Estimated by a model fitted to DFT

ML-estimated r2SCAN+rVV10 predicts that a HfRu(111)/ScAs(100) stack has a work of separation of 2.67 J/m².

ML-estimated r2SCAN+rVV10 gives a Ni$_{3}$Sn$_{4}$(100)/ZnSiN$_{2}$(010) stack (remark: this method failed a lab check: work of separation) a work of separation of 2.11 J/m².

ML-estimated r2SCAN+rVV10 gives I4/mcm V5Si3(100) on P4/mmm PdHg(101) a work of separation of 3.03 J/m².

ML-estimated r2SCAN+rVV10 gives a LaPb$_{3}$(100)/LiNbO$_{2}$(0001) stack (remark: this method failed a lab check: work of separation) a work of separation of 0.76 J/m².

ML-estimated r2SCAN+rVV10 predicts that a ScPt(110)/NdSe$_{2}$(100) stack (remark: this method failed a lab check: work of separation) has a work of separation of 1.37 J/m².

ML-estimated r2SCAN+rVV10 predicts that an AuSn(10$\bar{1}$0)/PaIr$_{3}$(100) stack has a work of separation of 2.9 J/m².

ML-estimated r2SCAN+rVV10 predicts that an AgYTe$_{2}$(001)/Y$_{3}$TaO$_{7}$(010) stack has a work of separation of 1.22 J/m².

ML-estimated r2SCAN+rVV10 gives a Th(100)/CuAl$_{2}$(211) stack a work of separation of 2.65 J/m².

ML-estimated r2SCAN+rVV10 predicts that a CuAu(001)/PtSi(011) stack has a work of separation of 3.06 J/m².

ML-estimated r2SCAN+rVV10 gives Pm-3m LuPd(110) on Fm-3m LaTe(100) a work of separation of 1.17 J/m².

ML-estimated r2SCAN+rVV10 predicts that P63/mmc Ta2AlC(0001) on I4/mmm OsAl2(101) (remark: this method failed a lab check: work of separation) has a work of separation of 4.43 J/m².

ML-estimated r2SCAN+rVV10 gives a BaPd(111)/Au(111) stack a work of separation of 1.92 J/m².